* Y2TiP (Cmcm): ML-DFT (r2SCAN) highest plasma frequency 2.38 eV
* Ga$_4$Pd$_3$PtRh$_2$Si$_6$Sr$_4$ (I-4m2): ML-DFT (r2SCAN) highest plasma frequency 4.62 eV
* GaLa$_2$Y$_6$ (Immm): ML-DFT (r2SCAN) highest plasma frequency 1.71 eV
* Al$_9$Si$_2$Ti (P4/mmm): ML-DFT (r2SCAN) highest plasma frequency 6.22 eV
* PdCu2Bi6 (P-31m): ML-r2SCAN+rVV10 highest plasma frequency 5.57 eV
* Ba$_2$Ge$_3$PdSn$_4$ (P-4m2): ML-DFT (r2SCAN) highest plasma frequency 4.61 eV
* Ga$_4$Ir$_3$MgTi$_5$V (Cmmm): ML-DFT (r2SCAN) highest plasma frequency 2.08 eV
* In$_5$La$_6$Ru$_4$Ti$_5$ (I4mm): ML-DFT (r2SCAN) highest plasma frequency 2.19 eV